crystal, method, shortest distance across [Å]
orthorhombic IrSi(011) with a tetragonal AgGaTe₂(101) overlayer, ML-r2SCAN+rVV10, 2.42
cubic LiF(100) with an orthorhombic ZrSi₂(021) overlayer, ML-r2SCAN+rVV10, 2.24
hexagonal Sc₂O₂S(0001) with an orthorhombic SrRuO₃(100) overlayer, ML-r2SCAN+rVV10, 1.98
orthorhombic BaPd(010) with a cubic NaCl(110) overlayer, ML-r2SCAN+rVV10, 2.95
trigonal GaPO₄(0001) with a cubic ThN(111) overlayer, ML-r2SCAN+rVV10, 2.30
orthorhombic FeSe₂(101) with a cubic RbMnF₃(100) overlayer, ML-r2SCAN+rVV10, 2.68
Cmcm Hf3AlN(001) on I4/mcm AgAuF4(101), ML-r2SCAN+rVV10, 1.89
P-4m2 HgCdTe2(112) [zincblende (110)] on C2/c BiVO4(11-1), ML-r2SCAN+rVV10, 2.23